Task: estimate the ML-r²SCAN+rVV10 shifted to the HSE06 gap result for orthorhombic Ag2HgSiSe3S (space group Pmn2_1).
Answer: predicted E_onset − E_g 0.207 eV

Task: estimate the ML-HSE06 + spin-orbit coupling result for the Al0.0625Ga0.9375As0.5P0.5/GaSb0.0625P0.9375 heterojunction, (110) orientation, at the in-plane lattice constant of GaAs.
Answer: predicted energy gap of Al0.0625Ga0.9375As0.5P0.5 1.70 eV

Task: estimate the ML-r²SCAN+rVV10 result for Ba2PtTe3 (space group Fmmm).
Answer: DOS at E_F 0.297 per eV per atom

Q: What does ML-r2SCAN meta-GGA give for monoclinic SrLa8Ir2 (space group C2/m)?
A: The second-order elastic constant C33 is 43 GPa.

Q: What does ML-r²SCAN shifted to the HSE06 gap give for monoclinic CaY4S7 (space group C2)?
A: The birefringence at a wavelength of 589 nm is 0.068.

Task: estimate the ML-r2SCAN meta-GGA result for Ba3Ni4Pt4Au8 (space group P4mm).
Answer: theoretical density 13.7 g/cm³

Task: estimate the ML-r²SCAN+rVV10 result for MgV3S6 (space group P-3m1).
Answer: N(E_F) 0.277 per eV per atom

Q: What does ML-r2SCAN meta-GGA give for hexagonal Tm5In3 (space group P6_3/mcm)?
A: The bare Drude plasma energy is 1.84 eV.